BaAgAuS2 (Cmme), (010) surface / ML-r2SCAN+rVV10 / E_surf 0.64 J/m²
Ba3La2Sb4 (P21/m) / ML-r2SCAN / E_form -1.36 eV atom⁻¹
C26H31NO4 (P1), (110) surface, from the bulk band edges / ML-HSE06 / IP 6.00 eV
Pd3Bi2S2 (I213), (210) surface / ML-r2SCAN+rVV10 / E_surf 0.85 J/m²
Sr6Zr3O10S2 (P21/c), (001) surface / ML-r2SCAN / IP 5.24 eV
rhombohedral BaTiO3(11-20) with a KBr(100) overlayer / ML-r2SCAN+rVV10 (remark: this method failed a lab check) / work of interfacial separation 0.42 J/m²
amorphous Si82Al14P4 oxide / ML-r2SCAN+rVV10 (remark: a learned potential made the glass) / Young's modulus (Y) 70 GPa
Ge4Sb50Se25Si21 glass / an ML model of a learned potential / dens. 4.85 g/cc
antifluorite Mg2C, Li_i defect / an ML model of the study of a defect (r2SCAN, against HSE06's band edges) (remark: further charges may be stable) / energy of formation of the defect with the Fermi energy at the gap centre, in the growth limit that favours it 0.93 eV
Na2TcN (Immm) / ML-r2SCAN / shear modulus μ 24.8 GPa
Rh7PdGa2 (P4/m), neutral V_Ga defect, Ga-rich chemical potentials / ML-r2SCAN / formation energy 3.03 eV
LaSc3Ag4Ge4 (F-43m) / ML-r2SCAN / plasma energy ħω_p 0.80 eV